Machine-learning estimates (not calculations).

- tetragonal PrHS(001) (I4_1/amd): ML-r2SCAN+rVV10 surface formation energy 0.7 J/m^2
- amorphous Si0.56Ba0.19B0.13Al0.12O1.289N0.264: ML-r2SCAN+rVV10 (remark: a learned potential made the glass) Young's modulus 67 GPa